Approximate values from a learned model for possibly hypothetical materials (not simulated directly):

With ML-DFT (r2SCAN), we obtain for a HfPd gate on amorphous Al2O3, interfacial oxygen 4.5 nm⁻² (remark: a learned potential made the glass; this method failed a lab check) an effective work function of 3.98 eV. Calculations on a Zr3W gate on amorphous Al2O3 with ML-DFT (r2SCAN) (remark: a learned potential made the glass; this method failed a lab check) yield an effective work function of 3.66 eV. Calculations on a crystalline NiBa gate on amorphous ZrO2, interfacial oxygen 7 nm⁻² with ML-DFT (r2SCAN) (remark: a learned potential made the glass; this method failed a lab check) yield an effective work function of 3.55 eV. Calculations on a FePt gate on amorphous ZrO2 with ML-DFT (r2SCAN) (remark: a learned potential made the glass; this method failed a lab check) yield an effective work function of 4.74 eV. With ML-DFT (r2SCAN), we obtain for a TaW gate on amorphous ZrO2, interfacial oxygen 2 nm⁻² (remark: a learned potential made the glass; this method failed a lab check) an effective work function of 3.96 eV. Calculations on a Zr3Pt gate on amorphous HfSiO4 with ML-DFT (r2SCAN) (remark: a learned potential made the glass; this method failed a lab check) yield an effective work function of 3.90 eV. With ML-DFT (r2SCAN), we obtain for a WSi gate on amorphous SiO2 (remark: a learned potential made the glass; this method failed a lab check) an effective work function of 4.37 eV. Calculations on an In3Au gate on amorphous HfO2 with ML-DFT (r2SCAN) (remark: a learned potential made the glass; this method failed a lab check) yield an effective work function of 3.98 eV. Calculations on a crystalline W3Ag gate on amorphous Al2O3 with ML-DFT (r2SCAN) (remark: a learned potential made the glass; this method failed a lab check) yield an effective work function of 4.36 eV. With ML-DFT (r2SCAN), we obtain for Al3Ca on amorphous HfO2 with 2 O/nm² between them (remark: a learned potential made the glass; this method failed a lab check) an effective work function of 3.38 eV. With ML-DFT (r2SCAN), we obtain for Ga3Ir on amorphous HfSiO4 with 7 O/nm² between them (remark: a learned potential made the glass; this method failed a lab check) an effective work function of 4.77 eV. Calculations on an IrRu gate on amorphous Al2O3, interfacial oxygen 4.5 nm⁻² with ML-DFT (r2SCAN) (remark: a learned potential made the glass; this method failed a lab check) yield an effective work function of 5.59 eV. Calculations on a crystalline TaWN2 gate on amorphous Al2O3 with ML-DFT (r2SCAN) (remark: a learned potential made the glass; this method failed a lab check) yield an effective work function of 4.83 eV. With ML-DFT (r2SCAN), we obtain for a RuCa gate on amorphous HfO2, interfacial oxygen 4.5 nm⁻² (remark: a learned potential made the glass; this method failed a lab check) an effective work function of 3.44 eV. With ML-DFT (r2SCAN), we obtain for a largely disordered NbTl gate on amorphous ZrO2 (remark: a learned potential made the glass; this method failed a lab check) an effective work function of 3.88 eV. Calculations on AlNb on amorphous Al2O3 with 4.5 O/nm² between them with ML-DFT (r2SCAN) (remark: a learned potential made the glass; this method failed a lab check) yield an effective work function of 4.06 eV. Calculations on a HfSi gate on amorphous HfSiO4 with ML-DFT (r2SCAN) (remark: a learned potential made the glass; this method failed a lab check) yield an effective work function of 3.97 eV. With ML-DFT (r2SCAN), we obtain for a Pt3W gate on amorphous ZrO2 (remark: a learned potential made the glass; this method failed a lab check) an effective work function of 4.72 eV. Calculations on a PdSc gate on amorphous HfO2, interfacial oxygen 7 nm⁻² with ML-DFT (r2SCAN) (remark: a learned potential made the glass; this method failed a lab check) yield an effective work function of 3.78 eV. With ML-DFT (r2SCAN), we obtain for a Nb3Ni gate on amorphous Al2O3 (remark: a learned potential made the glass; this method failed a lab check) an effective work function of 3.93 eV. With ML-DFT (r2SCAN), we obtain for a Pt3Tl gate on amorphous Al2O3, interfacial oxygen 4.5 nm⁻² (remark: a learned potential made the glass; this method failed a lab check) an effective work function of 5.79 eV. With ML-DFT (r2SCAN), we obtain for a crystalline Ti3Zr gate on amorphous ZrO2 (remark: a learned potential made the glass; this method failed a lab check) an effective work function of 3.56 eV. Calculations on Fe3Si on amorphous HfO2 with 4.5 O/nm² between them with ML-DFT (r2SCAN) (remark: a learned potential made the glass; this method failed a lab check) yield an effective work function of 4.66 eV. With ML-DFT (r2SCAN), we obtain for crystalline Ta3TiN4 on amorphous SiO2 (remark: a learned potential made the glass; this method failed a lab check) an effective work function of 4.97 eV. With ML-DFT (r2SCAN), we obtain for a Re3La gate on amorphous ZrO2 (remark: a learned potential made the glass; this method failed a lab check) an effective work function of 3.58 eV. Calculations on SbAg on amorphous HfO2 with ML-DFT (r2SCAN) (remark: a learned potential made the glass; this method failed a lab check) yield an effective work function of 4.44 eV. With ML-DFT (r2SCAN), we obtain for a crystalline W3ZrN4 gate on amorphous ZrO2 (remark: a learned potential made the glass; this method failed a lab check) an effective work function of 4.24 eV. Calculations on a largely disordered PtZr gate on amorphous HfO2 with ML-DFT (r2SCAN) (remark: a learned potential made the glass; this method failed a lab check) yield an effective work function of 3.67 eV. Calculations on a largely disordered BeZr gate on amorphous Al2O3 with ML-DFT (r2SCAN) (remark: a learned potential made the glass; this method failed a lab check) yield an effective work function of 3.58 eV. Calculations on a crystalline Ta3Be gate on amorphous SiO2 with ML-DFT (r2SCAN) (remark: a learned potential made the glass; this method failed a lab check) yield an effective work function of 3.98 eV. Calculations on an Ag3Mg gate on amorphous Al2O3 with ML-DFT (r2SCAN) (remark: a learned potential made the glass; this method failed a lab check) yield an effective work function of 3.73 eV. Calculations on a largely disordered Be3Co gate on amorphous ZrO2, interfacial oxygen 4.5 nm⁻² with ML-DFT (r2SCAN) (remark: a learned potential made the glass; this method failed a lab check) yield an effective work function of 3.70 eV.